Cu2 Pt3 Sn1 (No. 10) was studied in ML-r2SCAN, where its cohesive energy equals 4.98 eV atom⁻¹. Ag6 Ba1 F8 (No. 148) was studied in ML-HSE06, where its refractive index n equals 1.76. Within ML-r2SCAN+rVV10, Ag1 Cs1 Hf1 S6 U1 (No. 2) (temp. 300 K) is found to have a heat-capacity-weighted anharmonic phonon linewidth as a percentage of frequency of 4.30. Within ML-r2SCAN, Au3 Mg2 Zn6 (No. 189) is found to have a volume of 16.9 Å3/atom. Within ML-r2SCAN, Hf49Si23 (P422) is found to have a theoretical density of 11.7 g/cc. Be5 Ir1 Y6 (No. 13) was studied in ML-r2SCAN, where its width of the energy range where the principal components of Re ε differ in sign equals 0.000 eV. Ba2 Ga1 In4 Mg3 (No. 115) was studied in ML-r2SCAN, where its unscreened plasma energy of the conduction electrons equals 4.17 eV. Al1 H1 Li2 O3 (No. 62) was studied in ML-r2SCAN, where its vibrational Helmholtz energy A_vib at 50 K equals 116.4 meV/atom.